Estimates, from a fitted model

Columns: ML-estimated electron effective mass [m₀]; ML-estimated Debye temperature [kelvin]; ML-estimated thermal expansion coefficient [ppm/K]; ML-estimated shear modulus G [gigapascals]; ML-estimated bandgap [electron volts]
LiIn5S8: 0.24, 260, 13.1, 23.7, 2.2
CdSn3Ge3SeS9: 0.64, 220, 11.2, 16.1, 2.1
Mg2IrSe4: 0.52, 240, 9.8, 26.0, 1.2
RbNd3HgSb4: 0.38, 170, 16.0, 21.9, 0.36
FeSnBF9: 0.9, 290, 17.8, 16.7, 3.7
CoSb2.98Te0.02: 0.54, 310, 9.9, 62, 0.26
Pr3Ga3Fe2O12 (space group Ia-3d): 6.1, 500, 7.6, 71, 2.4
Na3SmSb2: 0.39, 240, 23.3, 21.4, 0.73